ML estimates for possibly hypothetical materials (not first-principles results):

- a-Ge–Te–Se (14 at.% Ge, 34 at.% Te and 52 at.% Se): ML-r²SCAN+D3 (remark: a learned potential made the glass) predicted E$_{g}$ (without band tails) 1.30 eV